* triclinic In₄Sn₃O₁₂ (001) covered by hexagonal ZnS (0001)A [4H polytype]: ML-r2SCAN+rVV10 (remark: this method failed a lab check) work of separation W_sep 1.3 J/m^2
* orthorhombic PtGeSe (010) covered by cubic BaS (100): ML-r2SCAN+rVV10 (remark: this method failed a lab check) work of separation W_sep 0.5 J/m^2
* hexagonal AuSn (101̄1) covered by cubic HoAs (100), lattice match 3: ML-r2SCAN+rVV10 (remark: this method failed a lab check) work of separation W_sep 1.3 J/m^2
* Fm-3m Ni(100) on Pm-3m FeNi3(100): ML-r2SCAN+rVV10 (remark: this method failed a lab check) work of separation W_sep 5.4 J/m^2
* orthorhombic CdP₂ (010) covered by hexagonal Ti₃Al (0001): ML-r2SCAN+rVV10 (remark: this method failed a lab check) work of separation W_sep 2.4 J/m^2
* cubic PbS (111) covered by rhombohedral CrCl₃ (0001): ML-r2SCAN+rVV10 (remark: this method failed a lab check) work of separation W_sep 0.2 J/m^2
* cubic BaF₂ (110) covered by hexagonal KSnAs (101̄0): ML-r2SCAN+rVV10 (remark: this method failed a lab check) work of separation W_sep 0.4 J/m^2
* tetragonal PdHg (101) covered by cubic V₃Si (100), lattice match 3: ML-r2SCAN+rVV10 (remark: this method failed a lab check) work of separation W_sep 3.0 J/m^2
* tetragonal HgCdTe₂ (001) [zincblende (100)] covered by cubic Rb₂Se (111): ML-r2SCAN+rVV10 (remark: this method failed a lab check) work of separation W_sep 0.4 J/m^2
* rhombohedral Al₂O₃ (011̄2) covered by cubic HoS (100): ML-r2SCAN+rVV10 (remark: this method failed a lab check) work of separation W_sep 1.0 J/m^2
* R-3m B(10-11) on P4/mmm CoPt(100): ML-r2SCAN+rVV10 (remark: this method failed a lab check) work of separation W_sep 4.5 J/m^2
* hexagonal TaB₂ (101̄1) covered by cubic Mo₃Ga (100): ML-r2SCAN+rVV10 (remark: this method failed a lab check) work of separation W_sep 3.8 J/m^2
* P-3m1 MgAl2C2(0001) on R-3m ZnB9N(10-11), fit 2: ML-r2SCAN+rVV10 (remark: this method failed a lab check) work of separation W_sep 2.3 J/m^2
* cubic Si (111) covered by monoclinic ZrSe₃ (001), lattice match 2: ML-r2SCAN+rVV10 (remark: this method failed a lab check) work of separation W_sep 1.2 J/m^2
* cubic RuTe₂ (111) covered by tetragonal ZrAl₃ (001): ML-r2SCAN+rVV10 (remark: this method failed a lab check) work of separation W_sep 2.4 J/m^2
* tetragonal YSi₂ (103) covered by hexagonal WN (101̄0): ML-r2SCAN+rVV10 (remark: this method failed a lab check) work of separation W_sep 1.3 J/m^2
* tetragonal Y₂BiO₂ (101) covered by cubic ScS (100): ML-r2SCAN+rVV10 (remark: this method failed a lab check) work of separation W_sep 1.1 J/m^2
* P42/mnm RuO2(100) on Pm-3m PrHg(100): ML-r2SCAN+rVV10 (remark: this method failed a lab check) work of separation W_sep 5.1 J/m^2
* I-4 Ni3P(110) on Pnma NdBO3(101): ML-r2SCAN+rVV10 (remark: this method failed a lab check) work of separation W_sep 1.0 J/m^2
* orthorhombic SiB₃ (110) covered by tetragonal WO₃ (001): ML-r2SCAN+rVV10 (remark: this method failed a lab check) work of separation W_sep 1.8 J/m^2
* Pnma NiGe(101) on P63/mmc MoS2(0001), fit 2: ML-r2SCAN+rVV10 (remark: this method failed a lab check) work of separation W_sep 0.8 J/m^2
* rhombohedral Ba₃As₂O₈ (011̄2) covered by cubic ErMg (100): ML-r2SCAN+rVV10 (remark: this method failed a lab check) work of separation W_sep 1.6 J/m^2
* cubic Ge (110) covered by tetragonal LaOCl (001): ML-r2SCAN+rVV10 (remark: this method failed a lab check) work of separation W_sep 0.3 J/m^2
* tetragonal Pb₂ZrTiO₆ (110) [perovskite (100)] covered by cubic LuPd (110): ML-r2SCAN+rVV10 (remark: this method failed a lab check) work of separation W_sep 2.3 J/m^2
* cubic CdS (100) covered by orthorhombic InSbS₃ (001): ML-r2SCAN+rVV10 (remark: this method failed a lab check) work of separation W_sep 0.4 J/m^2
* cubic Ni₃Ge (111) covered by rhombohedral Bi₃Se₄ (0001): ML-r2SCAN+rVV10 (remark: this method failed a lab check) work of separation W_sep 1.5 J/m^2
* P63/mmc Zr(10-11) on R-3c InF3(0001): ML-r2SCAN+rVV10 (remark: this method failed a lab check) work of separation W_sep 4.2 J/m^2
* P-6m2 TaN(10-10) on Pnma SrZnO2(101): ML-r2SCAN+rVV10 (remark: this method failed a lab check) work of separation W_sep 1.1 J/m^2
* cubic MgIn₂S₄ (100) covered by cubic Mg₂Si (111): ML-r2SCAN+rVV10 (remark: this method failed a lab check) work of separation W_sep 1.0 J/m^2
* tetragonal CuInS₂ (110) covered by cubic Nb (110): ML-r2SCAN+rVV10 (remark: this method failed a lab check) work of separation W_sep 2.7 J/m^2
* tetragonal PaAs₂ (001) covered by hexagonal Zr (101̄1): ML-r2SCAN+rVV10 (remark: this method failed a lab check) work of separation W_sep 3.2 J/m^2
* cubic Mo (111) covered by tetragonal FeF₂ (110): ML-r2SCAN+rVV10 (remark: this method failed a lab check) work of separation W_sep 1.8 J/m^2